Machine-learning estimates, not calculations

compound & functional & remark & result \\
\hline
orthorhombic Mo2C(101)/B2 YAg(100) interface & ML-predicted r2SCAN+rVV10 & - & ideal work of separation (W_sep) 3.97 J/m2 \\
B2 HoMg(100)/α-Ti3AlC2(0001) interface & ML-predicted r2SCAN+rVV10 & - & ideal work of separation (W_sep) 2.9 J/m2 \\
P63/mmc Ti2GaC(0001) on Fm-3m CaF2(110) & ML-predicted r2SCAN+rVV10 & this method failed a lab check: work of separation & ideal work of separation (W_sep) 0.98 J/m2 \\
Os(0001)–Ti-ended TiB2(0001) (aluminium diboride structure) interface & ML-predicted r2SCAN+rVV10 & this method has passed no lab check, and failed one on pairs that react & separation work 6.03 J/m2 \\
CoAl(110)–ReB2(11−20) (rhenium diboride structure) interface & ML-predicted r2SCAN+rVV10 & this method has passed no lab check, and failed one on pairs that react & separation work 4.49 J/m2 \\
monoclinic Ag2SiS3(001)/orthorhombic BaCl2(100) interface & ML-predicted r2SCAN+rVV10 & - & ideal work of separation (W_sep) 0.41 J/m2 \\
cubic PtSn2(110)/hexagonal Ru(0001) interface & ML-predicted r2SCAN+rVV10 & - & ideal work of separation (W_sep) 3.03 J/m2 \\
hexagonal Pd2Si(10-10)/hexagonal Nb2AlC(0001) interface & ML-predicted r2SCAN+rVV10 & - & ideal work of separation (W_sep) 4.41 J/m2 \\
Im-3m Li(111) on P42/nmc ZrO2(001) & ML-predicted r2SCAN+rVV10 & this method failed a lab check: work of separation & ideal work of separation (W_sep) 1.38 J/m2 \\
cubic KBr(100)/sillenite Bi12SiO20(100) interface & ML-predicted r2SCAN+rVV10 & - & ideal work of separation (W_sep) 0.4 J/m2 \\
trigonal SrMg2Sb2(0001)/NaCl-type NaH(100) interface & ML-predicted r2SCAN+rVV10 & - & ideal work of separation (W_sep) 0.56 J/m2 \\
PuBr3-type DyCl3(010)/cubic InAs(111)A interface & ML-predicted r2SCAN+rVV10 & - & ideal work of separation (W_sep) 0.41 J/m2 \\
hexagonal InN(10-10)/monoclinic CaGa4O7(20-1) interface & ML-predicted r2SCAN+rVV10 & - & ideal work of separation (W_sep) 1.6 J/m2 \\
hexagonal Nb3Se4(11-20)/fcc Cu(100) interface & ML-predicted r2SCAN+rVV10 & - & ideal work of separation (W_sep) 1.29 J/m2 \\
trigonal Ti2O(0001)/hexagonal YGa2(10-11) interface & ML-predicted r2SCAN+rVV10 & - & ideal work of separation (W_sep) 3.17 J/m2 \\
orthorhombic ScGe2(010)/anti-ThCr2Si2-type La2BiO2(103) interface & ML-predicted r2SCAN+rVV10 & - & ideal work of separation (W_sep) 1.43 J/m2 \\
cubic ZrRu(100)/cubic CaS(100) interface & ML-predicted r2SCAN+rVV10 & this method failed a lab check: work of separation & ideal work of separation (W_sep) 1.71 J/m2 \\
orthorhombic Ir2Si(001)/cementite-type Cr3C(011) interface & ML-predicted r2SCAN+rVV10 & - & ideal work of separation (W_sep) 5.03 J/m2 \\
cubic FeNi3(110)/hexagonal Ru(0001) interface & ML-predicted r2SCAN+rVV10 & - & ideal work of separation (W_sep) 4.43 J/m2 \\
P-3m1 PtSe2(0001) on P-3m1 Li2CeP2(0001) & ML-predicted r2SCAN+rVV10 & this method failed a lab check: work of separation & ideal work of separation (W_sep) 0.49 J/m2 \\
hexagonal Zr(10-11)/rhombohedral MgB9N(10-11) interface & ML-predicted r2SCAN+rVV10 & this method failed a lab check: work of separation & ideal work of separation (W_sep) 4.46 J/m2 \\
tetragonal NbP(001)/cubic ZrIr3(111) interface & ML-predicted r2SCAN+rVV10 & - & ideal work of separation (W_sep) 4.91 J/m2 \\
antiperovskite Ti3AlC(100)/orthorhombic LaRh(001) interface & ML-predicted r2SCAN+rVV10 & - & ideal work of separation (W_sep) 2.64 J/m2 \\
P4/mmm TiAlN2(110) [rock salt (100)] on Fm-3m ErAs(100) & ML-predicted r2SCAN+rVV10 & - & ideal work of separation (W_sep) 1.61 J/m2 \\
tetragonal MoSi2(101)/cubic SrMg(100) interface & ML-predicted r2SCAN+rVV10 & - & ideal work of separation (W_sep) 2.54 J/m2 \\
hexagonal Zr(0001)/orthorhombic LaFeO3(110) interface & ML-predicted r2SCAN+rVV10 & this method failed a lab check: work of separation & ideal work of separation (W_sep) 3.16 J/m2 \\
R-3m Ti5Al2C3(0001) on Immm Ti3B4(001) & ML-predicted r2SCAN+rVV10 & - & ideal work of separation (W_sep) 3.04 J/m2 \\
I4/mcm Ta2Ni(110) on Fm-3m ThSe(100) & ML-predicted r2SCAN+rVV10 & - & ideal work of separation (W_sep) 2.97 J/m2 \\
tetragonal ZrAl3(001)/cubic NiAl(110) interface & ML-predicted r2SCAN+rVV10 & - & ideal work of separation (W_sep) 3.01 J/m2 \\
hexagonal Sr(10-10)/cubic ScSb(100) interface & ML-predicted r2SCAN+rVV10 & - & ideal work of separation (W_sep) 1.16 J/m2 \\
delafossite CuCrO2(1-102)/cubic TiCoSb(110) interface & ML-predicted r2SCAN+rVV10 & - & ideal work of separation (W_sep) 1.44 J/m2 \\
perovskite YScO3(100)/cubic BeSe(100) interface & ML-predicted r2SCAN+rVV10 & - & ideal work of separation (W_sep) 1.4 J/m2 \\